Machine-learning estimates for possibly hypothetical materials

* FeWO3 (iron tungsten oxide) (R-3, #148): ML-r2SCAN+U maximum local magnetic moment 3.59 μB
* BiNiS3 (P-1): ML-r2SCAN+rVV10 maximum local magnetic moment 0.96 μB